Q: What does an ML model of a dielectric-dependent hybrid with spin–orbit coupling give for the interface of NaSb0.5Ta0.5O3 with Bi0.5La0.5ScO3, coherently strained to (001)-oriented K0.5Ag0.5TaO3 (remark: this method failed a lab check)?
A: The ΔEc (La0.5Bi0.5ScO3 relative to NaTa0.5Sb0.5O3) is 0.15 eV.

Q: What does an ML model of a dielectric-dependent hybrid with spin–orbit coupling give for La0.5Bi0.5Al0.25Sc0.75O3/Sr0.5Pb0.5TiO3 on SrTiO3(001) (remark: this method failed a lab check)?
A: The ΔEc (Sr0.5Pb0.5TiO3 relative to La0.5Bi0.5Al0.25Sc0.75O3) is -0.97 eV.

Q: What does an ML model of a dielectric-dependent hybrid with spin–orbit coupling give for the interface of LaLuO3 with KNbO3, coherently strained to (001)-oriented PbSnO3 (remark: this method failed a lab check)?
A: The ΔEc (KNbO3 relative to LaLuO3) is -3.95 eV.

Q: What does an ML model of a dielectric-dependent hybrid with spin–orbit coupling give for Na0.5Ag0.5TaO3/KTaO3 on SrTiO3(001) (remark: this method failed a lab check)?
A: The ΔEc (KTaO3 relative to Na0.5Ag0.5TaO3) is -0.34 eV.

Q: What does an ML model of a dielectric-dependent hybrid with spin–orbit coupling give for β-AlIn0.25Ga0.75O3/β-Al1.25In0.5Ga0.25O3 on β-AlGaO3(001) (remark: this method failed a lab check)?
A: The ΔEc (β-Al1.25In0.5Ga0.25O3 relative to β-AlIn0.25Ga0.75O3) is -0.16 eV.

Q: What does an ML model of a dielectric-dependent hybrid with spin–orbit coupling give for the interface of β-Ga2O3 with β-Ga1.5In0.5O3, coherently strained to (001)-oriented β-Al0.5In0.5GaO3 (remark: this method failed a lab check)?
A: The ΔEc (β-In0.5Ga1.5O3 relative to β-Ga2O3) is -0.20 eV.

Q: What does an ML model of a dielectric-dependent hybrid with spin–orbit coupling give for the interface of Pb0.5Ba0.5HfO3 with Pb0.5Sr0.5ZrO3, coherently strained to (001)-oriented PrScO3 (remark: this method failed a lab check)?
A: The ΔEc (Sr0.5Pb0.5ZrO3 relative to Ba0.5Pb0.5HfO3) is 0.41 eV.

Task: estimate the ML model of a dielectric-dependent hybrid with spin–orbit coupling result for the interface of NaTaO3 with BaTi0.5Sn0.5O3, coherently strained to (001)-oriented LaAl0.5Ga0.5O3 (remark: this method failed a lab check).
Answer: ΔEc (BaSn0.5Ti0.5O3 relative to NaTaO3) 0.79 eV